# Learned estimates of DFT results for known or invented materials

According to ML-r2SCAN+U, with HSE06's ε∞, CrAl<sub>2</sub>O<sub>4</sub> in I-4, no. 82 has a low-frequency dielectric constant of 6.6.

At the ML-DFT-r2SCAN level, TeO<sub>3</sub> in P2<sub>1</sub>2<sub>1</sub>2<sub>1</sub>, no. 19 shows a low-frequency dielectric constant of 10.1.

At the ML-r2SCAN and r2SCAN+rVV10 level, RbBiCl<sub>14</sub> in P1, no. 1 shows a low-frequency dielectric constant of 7.0.

According to ML-r2SCAN+U and HSE06, MgInTaO4 in Imma has a low-frequency dielectric constant of 27.4.

At the ML-r2SCANh level, YNdW<sub>2</sub>N<sub>6</sub> in Pc, no. 7 shows a low-frequency dielectric constant of 51.1.

According to ML-DFT-r2SCAN, GdY(PO<sub>4</sub>)<sub>2</sub> in I-4m2, no. 119 has a low-frequency dielectric constant of 9.1.

At the ML-DFT-r2SCAN level, Pb<sub>3</sub>HfO<sub>5</sub> in P2<sub>1</sub>, no. 4 shows a low-frequency dielectric constant of 20.8.

At the ML-DFT-r2SCAN level, ZnAl<sub>2</sub>GeSb<sub>4</sub> in Pmm2, no. 25 shows a low-frequency dielectric constant of 14.2.